formula	space group	case	functional	remark	estimated energy gap at the surface [eV]
Hf2Al5Ga2N9	Cc	(021) surface	ML-DFT (r2SCAN)	-	0.76
tetragonal CaNiO2	#113	(100) surface plane	ML-r²SCAN+U	-	1.94
triclinic CuTbP2S6	#2	(011) surface plane	ML-DFT (r2SCAN)	4f levels left out	1.97
LiBH3	P21/c	(11-3) surface	ML-DFT (r2SCAN)	-	5.21
monoclinic RbSnCl3	#14	(001) surface plane	ML-r²SCAN+rVV10	-	3.20
trigonal Cs3Sb3O8	#164	(10-12) surface plane	ML-DFT (r2SCAN)	-	1.35
orthorhombic BeAlSiHg2As11	#62	(100) surface plane	ML-r²SCAN+rVV10	-	0.58
rhombohedral Sr2BiIrO6	#148	(0001) surface plane	ML-DFT (r2SCAN)	-	0.11
Sb2Te2O	R-3m	(01-111) surface	ML-r²SCAN+rVV10	-	0.33
rhombohedral Mg3N2	#167	(01-12) surface plane	ML-DFT (r2SCAN)	-	1.45
tetragonal CdSiN2	#122	(101) surface plane	ML-DFT (r2SCAN)	-	1.36
triclinic Ba2La2CuAgS6	#2	(112) surface plane	ML-DFT (r2SCAN)	-	1.55
orthorhombic Zn2GeO4	#62	(101) surface plane	ML-DFT (r2SCAN)	-	2.50
LiBaLuSe3	Cmcm	(041) surface	ML-r²SCAN+rVV10	-	1.88
cubic K4GeSe4	#218	(110) surface plane	ML-r²SCAN+rVV10	-	2.29
monoclinic CaLaGaS4	#11	(210) surface plane	ML-r²SCAN+rVV10	-	1.81
CsSnCl3	P21/c	(001) surface	ML-r²SCAN+rVV10	-	3.06
orthorhombic Sr2AsO3N	#62	(010) surface plane	ML-DFT (r2SCAN)	-	3.28
SrCoOS	Cmcm	(100) surface	ML-DFT (r2SCAN)	-	1.02
Li2ZnSnS4	Pmn21	(010) surface	ML-r²SCAN+rVV10	-	2.48
triclinic ordered In2Si0.5Ge0.5Se3	#2	(110) surface plane	ML-DFT (r2SCAN)	-	1.00
monoclinic Hf2ON2	#12	(010) surface plane	ML-DFT (r2SCAN)	-	1.99
orthorhombic NaBaVTe4	#62	(100) surface plane	ML-DFT (r2SCAN)	-	0.61
orthorhombic PbScFeO4	#74	(013) surface plane	ML-r²SCAN+U	-	1.50
GaInP2	P-4m2	(112) surface	ML-DFT (r2SCAN)	-	1.28
rhombohedral MgBeS2	#160	(11-20) surface plane	ML-r²SCAN+rVV10	-	3.36
monoclinic Sm3NbO7	#14	(010) surface plane	ML-r²SCAN+rVV10	4f levels left out	3.27
orthorhombic Y6CrAs3S9O6	#25	(111) surface plane	ML-DFT (r2SCAN)	-	0.69
triclinic C7H8CoIN2O	#2	(10-1) surface plane	ML-r²SCAN+rVV10	-	1.84
orthorhombic Mg2SiO4	#62	(100) surface plane	ML-DFT (r2SCAN)	-	4.53
Ge2ON2	I4/mmm	(105) surface	ML-DFT (r2SCAN)	-	1.49
trigonal BaSr2Cu6O12	#147	(11-20) surface plane	ML-DFT (r2SCAN)	-	0.46